Surrogate-model predictions

[ML-r²SCAN+rVV10] R-3 CaSnF6(01-12) on Pnma CaSnO3(001): work of separation = 1.26 J/m²
[ML-r²SCAN+rVV10] HfRu (111) on top of Ba₂NF (101̄4) (remark: this method failed a lab check: work of separation): work of separation = 1.94 J/m²
[ML-r²SCAN+rVV10] TiSe₂ (0001) on top of Nb (111): work of separation = 2.3 J/m²
[ML-r²SCAN+rVV10] P6/mmm YSi2(10-10) on P63/mmc CuScO2(10-10) (remark: this method failed a lab check: work of separation): work of separation = 0.89 J/m²
[ML-r²SCAN+rVV10] K (110)/Ta-terminated TaN (101̄1) (tungsten carbide type) interface (remark: this method has passed no lab check, and failed one on pairs that react): work of separation = 0.95 J/m²
[ML-r²SCAN+rVV10] Fe (100) on top of TiNiSn (100) (remark: this method failed a lab check: work of separation): work of separation = 3.15 J/m²
[ML-r²SCAN+rVV10] P4/mbm Hf3Si2(111) on I41/amd YSi2(101): work of separation = 3.3 J/m²
[ML-r²SCAN+rVV10] V (100) on top of SrZn₂As₂ (101̄1) (remark: this method failed a lab check: work of separation): work of separation = 2.28 J/m²
[ML-r²SCAN+rVV10] ZnGeN₂ (100) on top of CaWO₄ (101): work of separation = 1.09 J/m²
[ML-r²SCAN+rVV10] Fm-3m Pt(111) on I4/mmm In(101): work of separation = 3.21 J/m²
[ML-r²SCAN+rVV10] R-3m Bi(01-12) on P63/mmc BN(0001) (remark: this method failed a lab check: work of separation): work of separation = 0.32 J/m²
[ML-r²SCAN+rVV10] GaS (0001) on top of ZnV₂O₆ (001): work of separation = 0.2 J/m²